Estimates, from a fitted model

For each compound: ML-estimated elastic stiffness constant C12 [gigapascals]; ML-estimated melting temperature [K]; ML-estimated thermal conductivity [W m⁻¹ K⁻¹]; ML-estimated bulk modulus [GPa]; ML-estimated Debye θ [kelvin]
Cr2O7: 11, 395, 4.3, 15.3, 231
ZnGeOs3O9: 180, 1512, 5.4, 232, 438
Cd0.65Mg0.35: 38, 716, 60, 45.4, 222
CrCoPt: 140, 1709, 22, 206, 382
Al0.76In0.04Co6.32W0.88: 170, 1528, 19, 208, 447
MgSn2Pb3O9: 80, 1423, 1.9, 118, 336
Hf0.77Y0.23O1.943: 110, 2595, 2.3, 180, 467
Zr3MnGe4: 80, 1792, 5.0, 129, 388
Pd0.86W0.14: 170, 1621, 24, 216, 309
BaSe0.5Te0.5: 16, 1975, 3.6, 36.1, 185
NdCo5NiGe6: 90, 1393, 17, 149, 419
Mg3CuPt2: 90, 1372, 72, 110, 272
Cd2Si: 42, 854, 7.4, 63, 273
BNbV: 120, 2543, 56, 237, 652
NdFeGeNO7: 65, 1249, 2.5, 89, 374
Cs2LiSbBr6: 10, 787, 0.27, 14.4, 134
Cr4C: 45, 1666, 10, 143, 598
Cs4Ti3Si3O14: 44, 1414, 1.8, 59, 363
cubic Al0.8Co6.32W0.8536Ta0.0264 (space group Pm-3m): 180, 1566, 22, 207, 453
tetragonal Fe0.92Co0.08Pt (space group P4/mmm): 100, 1772, 56, 215, 311
Fe0.3Ru0.7: 170, 2016, 47, 266, 497
Zr3MoCo6Si6C: 130, 1885, 7.1, 190, 505
Ca3Nd3N5: 69, 1838, 2.6, 96, 378
BiSn: 37, 520, 23, 45.0, 144